Surrogate-model predictions

Calculations on the CsCl-type TmTl(100)/fcc Au(111) interface with surrogate r2SCAN+rVV10 yield an interface separation energy of 3.3 J/m2.
Calculations on the monoclinic Ni3Sn4(100)/CrB-type TaB(010) interface with surrogate r2SCAN+rVV10 yield an interface separation energy of 4.5 J/m2.
With surrogate r2SCAN+rVV10, we obtain for the tetragonal Ir3Si(001)/body-centered tetragonal In(110) interface an interface separation energy of 3.4 J/m2.
With surrogate r2SCAN+rVV10, we obtain for the trigonal ZrTe2(0001)/D03 Fe3Si(111) interface an interface separation energy of 2.1 J/m2.
Calculations on the cubic BP(100)/trirutile MgTa2O6(100) interface with surrogate r2SCAN+rVV10 yield an interface separation energy of 1.8 J/m2.
With surrogate r2SCAN+rVV10, we obtain for the cubic FeRh(100)/tetragonal Y2BiO2(001) interface an interface separation energy of 2.6 J/m2.
Calculations on the hcp Tl(10-10)/tetragonal HfSiS(001) interface with surrogate r2SCAN+rVV10 yield an interface separation energy of 0.5 J/m2.
Calculations on Al(111) on Y2SiO5(001) (X2 oxyorthosilicate structure) with surrogate r2SCAN+rVV10 (remark: this method failed a lab check: a work of adhesion's change between two substrates) yield a work of interfacial separation per unit area of 1 J/m2.
With surrogate r2SCAN+rVV10, we obtain for the α-MoB(001)/rhombohedral Sr2NI(10-14) interface (remark: this method failed a lab check: work of separation) an interface separation energy of 1.2 J/m2.
Calculations on the C15 YPt2(111)/CsCl-type YbPd(111) interface with surrogate r2SCAN+rVV10 yield an interface separation energy of 3.1 J/m2.
With surrogate r2SCAN+rVV10, we obtain for the bcc Nb(100)/cubic Ni3Ge(100) interface an interface separation energy of 4.9 J/m2.
With surrogate r2SCAN+rVV10, we obtain for Pnma Co2Si(001) on P21/c HfO2(10-1) (remark: this method failed a lab check: work of separation) an interface separation energy of 1.4 J/m2.